Surrogate-model predictions for known or invented materials:

crystal  symmetry  theory  birefringence at a wavelength of 589 nm
Ca2InO3Br  P4/nmm  ML-r²SCAN+rVV10 shifted to the HSE06 gap  0.0190
ordered Na0.5Li0.5Br0.5Cl0.5  P63mc, #186  ML-r²SCAN+rVV10 shifted to the HSE06 gap  0.0072
K2CGePO7  P21/m, #11  ML-r²SCAN shifted to the HSE06 gap  0.082
Y2FeVO7  Imma, #74  ML-r²SCAN+U shifted to the HSE06 gap  0.112
LiAg2I3  I4/mmm, #139  ML-r²SCAN+rVV10 shifted to the HSE06 gap  0.0172
KOsH2Cl8  P-1  ML-r²SCAN+rVV10 shifted to the HSE06 gap  0.28
Sr3Cu2F12  Ia-3d  ML-r²SCAN shifted to the HSE06 gap  0.0092
K2CdI4  P21, #4  ML-r²SCAN+rVV10 shifted to the HSE06 gap  0.0208
Rb4US5  I4/m  ML-r²SCAN shifted to the HSE06 gap + spin-orbit coupling  0.249
RbMo2O2Cl7  Pmmn, #59  ML-r²SCAN+U+rVV10 shifted to the HSE06 gap  0.116
Sr2ZnBi2CuF14  C2/c  ML-r²SCAN shifted to the HSE06 gap  0.0223
Sr2P6O17  P21, #4  ML-r²SCAN shifted to the HSE06 gap  0.0139
BiAs3O6  P21/m, #11  ML-r²SCAN+rVV10 shifted to the HSE06 gap  0.143
Sr4CuMn2O9  P1, #1  ML-r²SCAN+U shifted to the HSE06 gap  0.158
BiTe2C2F9  P21/c  ML-r²SCAN+rVV10 shifted to the HSE06 gap  0.226
Li2ZnW2O8  P-1, #2  ML-r²SCAN shifted to the HSE06 gap  0.138
Sn3H14C6NO2  C2/m, #12  ML-r²SCAN+rVV10 shifted to the HSE06 gap  0.217
BaSr2Ti3Ge3O15  P21, #4  ML-r²SCAN shifted to the HSE06 gap + spin-orbit coupling  0.099
Ba2(SiN2)Cl2  C2/m, #12  ML-r²SCAN shifted to the HSE06 gap  0.055
Cs3TlW2S8  P-3m1, #164  ML-r²SCAN+rVV10 shifted to the HSE06 gap  0.076
AgHg(SO4)2  C2/m, #12  ML-r²SCAN shifted to the HSE06 gap  1.16
Ga2S3  P21/m, #11  ML-r²SCAN shifted to the HSE06 gap + spin-orbit coupling  0.131
Bi3InS6  P-1, #2  ML-r²SCAN+rVV10 shifted to the HSE06 gap  0.30
Rb6MgTlI5Br4  P-1  ML-r²SCAN+rVV10 shifted to the HSE06 gap  0.036
AgMo13O18  P1, #1  ML-r²SCAN+U shifted to the HSE06 gap  0.43
Na2VOF5  Cm, #8  ML-r²SCAN+U shifted to the HSE06 gap  0.165
TiGe2F9  P-1  ML-r²SCAN shifted to the HSE06 gap  0.038
C16H22Br6F2P2Sn  Ima2  ML-r²SCAN+rVV10 shifted to the HSE06 gap  0.115
SiSeF8  P-1  ML-r²SCAN+rVV10 shifted to the HSE06 gap  0.072
AcWO5  Immm, #71  ML-r²SCAN shifted to the HSE06 gap  0.37
Bi5Ta3O15  Pnc2  ML-r²SCAN+rVV10 shifted to the HSE06 gap  0.077
Li4LaEuAmSiO8  P-4, #81  ML-r²SCAN shifted to the HSE06 gap  0.102